Rough figures, taken from calculations and perturbed at random.

The approximate r²SCAN+rVV10 work of separation per unit area for F-43m CdS(111)A on I222 Ag2BaSnSe4(010) is about 0.79 J/m².
We consider Cr hopping between interstitial positions in tetragonal strontium titanium trioxide (2+ charge state, unpaired electrons: 4) (remark: The search reached its limit of time before it had tried every likely hop, so a lower path is likelier than usual; The lowest form's or the saddle's largest moves, in the smaller cell and then in HSE06, add up to over 0.8 Å, so HSE06's value is less sure), for which the approximate hybrid DFT (HSE06) E$_{mig}$ for 3D diffusion is about 1.75 eV.
Approximate hybrid DFT (HSE06) puts the metastable trap level E$_t$ − E$_v$ (2-/3-) for a substitutional Mg impurity at the Al site next to a vacant Al site in rhombohedral lanthanum aluminium oxide at about 1.67 eV.
Based on approximate DFT (r2SCAN), the bulk-to-interface segregation energy ΔE$_{seg}$ (Si$_{0.75}$Ge$_{0.25}$ bulk reference) for Se in place of Ge or Si at the interface of Si0.75Ge0.25 on Si(110) (0.6×10¹⁴ per cm²) (remark: the alloy is an ordered stand-in) is estimated at -0.01 eV.
Within the approximate DFT (r2SCAN) approximation, the change in band lineup (Ge minus Si$_{0.25}$Ge$_{0.75}$) for Pb in place of Ge or Si at the interface of Ge on Si0.25Ge0.75(001) (1.59×10¹⁴ per cm²) (remark: the alloy is an ordered stand-in) takes the value about 0.0 eV.
Using approximate r²SCAN with HSE06 band edges, we find that the n-type Schottky barrier for Gd$_3$Si$_5$ deposited on Si (100), with interfacial La (remark: this method failed its lab check; 4f levels left out) is about 0.00 eV.
Result for Cl on O's site next to Sr on Zr's site in monoclinic ZrO2 (P21/c), approximate DFT (r2SCAN) level, metastable trap level E$_t$ − E$_v$ (0/1-): -0.2 eV.
Next is a substitutional Ga impurity at the Si site next to a substitutional N impurity at the C site in 4H-carborundum, where approximate DFT (r2SCAN) puts the lowest calculated energy vs. the NN pair (charge 0, separation 3.61 Å) at 0.61 eV.
Our approximate r²SCAN with HSE06 band edges estimate of the n-type Schottky barrier for Sr deposited on BeTe (001) (remark: this method failed a lab check: a barrier's change between two contacts on one III–V crystal; this method failed a lab check: a barrier's change between two nitrides or other such compounds on Si or Ge) is 1.1 eV.
Here the E$_{mig}$ for 3D diffusion for Br migration by the interstitial mechanism in LaAlO3 (R-3c, rhombohedral, charge +1) is given by approximate DFT (r2SCAN) as 1.8 eV.
For a vacant Hf site next to a H interstitial defect in o-hafnium(IV) oxide (Pca2$_1$, orthorhombic), the metastable trap depth E$_c$ − E$_t$ (1-/2-) expected from approximate hybrid DFT (HSE06) is about 4.48 eV.
The approximate r²SCAN (VASP, relaxed, k points: 4) data give the segregation energy E$_{seg}$ from the bulk for Al substituting for Si in plane 4 (site 1, 4 Si neighbors) at the a-Ti$_{0.50}$Si$_{0.50}$/Si interface, sample 14 as -0.81 eV.
With the approximate r²SCAN+rVV10 functional, the interface separation energy for the TiN (001)/N-terminated MoN (11−20) interface works out to 1.27 J/m².
